ML-DFT-r2SCAN predicts that a V2Ga5/InGaP2(001) Schottky junction has an interface energy per unit area of 0.83 J m⁻². ML-DFT-r2SCAN predicts that the MgTa2N4(101) surface (space group No. 63) has a surface energy per unit area of 1.46 J m⁻². ML-r²SCAN+rVV10 gives Ir(001) in contact with FeSi-type RhSi(001) (remark: this method failed a lab check) an interface separation energy of 4.62 J m⁻². ML-DFT-r2SCAN gives the TiVGaC(0001) surface (space group No. 164) a surface energy per unit area of 2.39 J m⁻². ML-r²SCAN+rVV10 predicts that the ZrSiTe/Bi2Te3 monolayer junction has a work of separation without relaxation of 0.27 J m⁻². ML-r²SCAN with hybrid band edges gives amorphous Y0.6Ge0.4O1.7/MoS2 monolayer (remark: a learned potential made the glass; this method failed a lab check) a conduction band offset (insulator relative to the semiconductor) of 2.35 eV. ML-r²SCAN+rVV10 with HSE06 band edges predicts that a fcc Rh(111)/monoclinic Cu2SiS3(010) stack (remark: this method failed a lab check) has a Schottky barrier to the conduction band of 1.37 eV. ML-r²SCAN with hybrid band edges predicts that amorphous Y0.6Zn0.4O1.3/4H-SiC (remark: a learned potential made the glass; this method failed a lab check) has a conduction band offset (insulator relative to the semiconductor) of -0.73 eV. ML-r²SCANh predicts that Sr3Ca3In2GaGe3N3 (space group P21/m) has a high-frequency relative permittivity of 11.0. an ML model of a dielectric-dependent hybrid + SOC predicts that the PbSnO3–NaSbO3 heterointerface, (001) orientation, at the in-plane lattice constant of SrTiO3 (remark: this method failed a lab check) has an Ev(first layer) - Ev(second layer) of 1.38 eV. ML-r²SCAN+rVV10 gives C5H6OS (space group No. 14) a hole effective mass of 5.4 m₀. ML-r²SCAN+rVV10 predicts that ScSeBr2 (space group No. 5) has an electron band mass of 1.37 m₀.